Neither calculated nor measured, every value below is a machine-learned model's estimate of what the named method would find. Some random noise has been added.

We report the surrogate HSE binding energy (positive if they attract) (between neutral defects) for a complex of a tin vacancy and interstitial chromium in α-SnO as about 2.1 eV.
Note that the surrogate HSE binding energy (positive if they attract) (between neutral defects) for the Pt–Hf complex (Pt_i–Hf_Ga) in beta-gallium oxide (C2/m, No. 12) is 1.0 eV.
Next is scandium replacing titanium complexed with an interstitial zinc atom in antiferrodistortive strontium titanate, where surrogate HSE puts the E_bind (neutral pair from neutral constituents, positive = bound) at about 3.57 eV.
For reference, the surrogate HSE pairing energy (neutral pair from neutral constituents, isolated defects minus complex) for the complex formed by Cl at an interstitial site and a F dopant on an As site (Cl_i–F_As) in cubic boron monoarsenide (No. 216) is about 5.4 eV.
In the surrogate HSE description of interstitial C next to interstitial Cl in rutile TiO2 (P42/mnm), the Eb (energy released on pairing) for neutral defects is about 0.41 eV.
For the binding energy of the complex (positive = bound) for neutral pair from neutral constituents of a defect pair of a Fe dopant on a Si site and a Te dopant on an O site in hafnium silicate (I41/amd), surrogate HSE yields 2.44 eV.
Surrogate HSE predicts the Eb (neutral defects, > 0 is attractive) for Se on O's site next to interstitial F in α-quartz SiO2 (P3221) to be about 0.6 eV.
Question: For a C–Ba defect pair (C$_{i}$–Ba$_{Si}$) in hafnon (hafnium silicate), what is the binding energy (positive if they attract) (between neutral defects) in surrogate HSE? Answer: 4.8 eV.
The surrogate HSE functional places the E$_{bind}$ (positive if bound) for neutral defects for a vacancy–Cr defect pair (v$_{\mathrm{Zr}}$–Cr$_{\mathrm{Zr}}$) in HfZrO$_{4}$ (Pc, ordered arrangement of the alloy atoms) at 2.10 eV.
This section concerns interstitial Pt next to interstitial Ta in CaF2 (Fm-3m), whose binding energy for neutral pair from neutral constituents (energy cost of separating the pair) in surrogate HSE is 3.0 eV.
The E_b (isolated defects minus complex) for neutral defects obtained with surrogate HSE for Na on Si's site next to interstitial Mo in 4H-SiC (P63mc) is 4.3 eV.
The entry for a pair made of a Se-for-O substitution and a B interstitial defect in beta-Ga2O3 (C2/m) records the surrogate HSE complex binding energy for neutral defects (> 0 is attractive) as -1.03 eV.
The surrogate HSE result for the complex binding energy (neutral pair from neutral constituents, isolated defects minus complex) of interstitial C next to interstitial F in rutile TiO2 (P42/mnm) is 2.9 eV.
For the barium-platinum pair (Ba(Ga)–Pt(i)) in wurtzite gallium nitride (P63mc, hexagonal), we find the surrogate HSE pairing energy (neutral pair from neutral constituents, > 0 is attractive) to be 2.6 eV.
For single-layer MoSe$_{2}$ with carbon substituting for Se sitting right next to an extra nitrogen atom on the monolayer, we find the surrogate HSE pair binding energy (energy of the isolated neutral defects minus that of the neutral pair) to be 2.4 eV.
Question: For a missing aluminum atom paired with a platinum-on-aluminum substitution in wurtzite aluminum nitride, what is the binding energy (positive if they attract) (between neutral defects) in surrogate HSE? Answer: 1.9 eV.
Here the pair binding energy (positive = bound) for neutral defects for the fluorine-fluorine pair (Fᵢ–F_As) in zinc-blende aluminum arsenide is given by surrogate HSE as about 3.6 eV.
With surrogate HSE, the pair binding energy for the nearest-neighbour configuration of an adsorbed copper atom and an adsorbed hydrogen atom in single-layer WS$_{2}$ (remark: all defects neutral) is about 1.7 eV.
